compound  space group  system  theory  remark  result
ZnMnRuSb  C2  -  ML-DFT-r2SCAN  -  ΔHf -0.14 eV/atom
tetragonal Cs3KRb2SbBr9  P4, no. 75  -  ML-r2SCAN+rVV10  -  average electron effective mass 1.47 m_e
tetragonal ScZrGa  I4/mmm, no. 139  (001) surface plane  ML-r2SCAN+rVV10  -  surface energy σ 1.23 J/m^2
monoclinic Ti6V5Te6O28  C2/c, no. 15  (110) surface plane  ML-DFT-r2SCAN  -  IP 4.45 eV
NiAl(110) on Pd2Si(10−11) (Fe2P structure)  -  -  ML-r2SCAN+rVV10  this method failed a lab check  interfacial work of separation 2.71 J/m^2
monoclinic Ba4Si4Hg3  P21, no. 4  -  ML-DFT-HSE06  -  estimated band gap Eg 0.13 eV
monoclinic Ga5FeCo3Pd  C2/m, no. 12  -  ML-DFT-r2SCAN  without LO-TO splitting  highest phonon wavenumber at q = 0 (without LO–TO splitting) 275 1/cm
monoclinic Au14C8Se7  P2/m, no. 10  -  ML-DFT-r2SCAN  -  bulk modulus 51.6 GPa
La2Au6In  P-3m1  -  ML-DFT-r2SCAN  -  plasma energy 4.31 eV
orthorhombic YGeTe4  Cmc21, no. 36  Te–Y antisite pair, charge: 0  ML-DFT-r2SCAN  -  site-exchange energy for two neighboring atoms 1.66 eV
orthorhombic Zr3Si  Pnma, no. 62  -  ML-DFT-r2SCAN  -  plasma energy 2.00 eV
SnRu2PSe4  I-42m  (102) surface  ML-DFT-r2SCAN  -  adsorption energy E_ads of H at the r2SCAN level -0.57 eV
tetragonal CaY2AlO5Cl  P4/nmm, no. 129  -  ML-r2SCAN+rVV10  -  average electron effective mass 0.70 m_e
hexagonal aluminum  P63/mmc, no. 194  dilute Mo impurity  ML-DFT-r2SCAN  -  solution energy relative to the elemental solute -0.71 eV
orthorhombic CaLa2Al4As4  Pmmm, no. 47  -  ML-DFT-r2SCAN  -  estimated band gap Eg 0.00 eV
Y2Zn7Ru  P4mm  (112) surface  ML-RPBE  -  DFT (RPBE) adsorption energy for N* -0.41 eV